# Properties predicted by machine learning for known or invented materials (not first-principles results)

Within ML-hybrid DFT (HSE06), Ag6HgGa6O13 in P-1 is found to have an estimated band gap of 1.69 eV.
Within ML-DFT (r2SCAN), AgSnSeF in I-43m is found to have an ε_inf of 7.33.
Within an ML model of a dielectric-dependent hybrid with spin–orbit coupling, SrZrO3/NaTa0.5Sb0.5O3 on SrSnO3(001) (remark: this method failed a lab check) is found to have a VBO (SrZrO3 relative to NaTa0.5Sb0.5O3) of -0.08 eV.
Within ML-DFT (r2SCAN), CaTh4(PO4)6 in R-3 is found to have a hole effective mass of 9.1 mₑ.
Within ML-r2SCAN+rVV10, amorphous B93Bi7 oxide (remark: a learned potential made the glass) is found to have a formation energy of -2.47 eV atom⁻¹.
C6H5N3O4 in P-1 was studied in ML-r2SCAN+rVV10, where its effective mass of electrons equals 5.8 mₑ.
Within ML-DFT (r2SCAN), CuMnGaO3 in P4/mmm is found to have an ε_inf of 5.50.
Sc6Ga10Ni2Rh7 in P4/mmm was studied in ML-DFT (r2SCAN), where its enthalpy of formation equals -0.82 eV atom⁻¹.
SrMg21Co7NiO30 in P-1 was studied in ML-r2SCAN+U, where its shear elastic modulus equals 106 GPa.
Tb3Lu3Ti4Te8Pd in P-6m2 was studied in ML-DFT (r2SCAN) (remark: 4f levels left out), where its estimated band gap equals 0.00 eV.
The (01-11) surface plane of Cs7RbZn4Pd4F24 in P-3 (from the bulk band edges) was studied in ML-r2SCAN+U, where its VBM depth below vacuum equals 5.77 eV.
Within ML-DFT (r2SCAN), Zr4TaNbAlPt in Cmmm is found to have a ħω_p of 3.54 eV.
The (112) surface plane of Y3ScZn2 in P4/mmm was studied in ML-DFT (r2SCAN), where its vacuum work function equals 3.34 eV.
Within ML-hybrid DFT (HSE06), RbBeNbO4 in Pna21 is found to have an estimated band gap of 6.17 eV.
Within ML-r2SCAN with HSE06 band edges, Er5Si3 on Si(111), with segregated Se (remark: this method failed a lab check; 4f levels left out) is found to have an electron injection barrier of 0.32 eV.
Within ML-DFT (r2SCAN), the (110) surface plane of Rb2MgZnF6 in Fm-3m is found to have a VBM depth below vacuum of 7.76 eV.
The La_Ge + Ge_La antisite pair in LaAu4Ge2 in Cmmm (charge: 0) was studied in ML-DFT (r2SCAN), where its antisite pair formation energy (nearby sites) equals 2.84 eV.
Within ML-hybrid DFT (HSE06), La on Mg's site in MgHfN2 in I41/amd (remark: further charges may be stable) is found to have an ε(-/0) − Ev of 2.22 eV.
Ni4B3 on SiGe(110) was studied in ML-DFT (r2SCAN), where its interfacial energy per unit area (γ_int) equals 0.79 J m-2.
Within ML-DFT (r2SCAN), rubidium perrhenate in Fddd is found to have a static relative permittivity of 4.88.
Within ML-DFT (r2SCAN), the (0001) surface plane of TaFeCo4 in P3m1 is found to have a surface formation energy of 2.59 J m-2.
tetragonal GeO2(100) grown on tetragonal HfO2(101), fit 4 was studied in ML-r2SCAN+rVV10 with HSE06 band edges, where its VBO (GeO2 relative to HfO2) equals -0.24 eV.
Within ML-DFT (r2SCAN), Mg3Si on amorphous ZrO2 (remark: a learned potential made the glass) is found to have a work of separation W_sep without relaxation of 2.20 J m-2.
Within ML-DFT (r2SCAN), a Mo3Ga/α-Ga2O3(0001) Schottky junction is found to have an interfacial energy per unit area (γ_int) of 1.64 J m-2.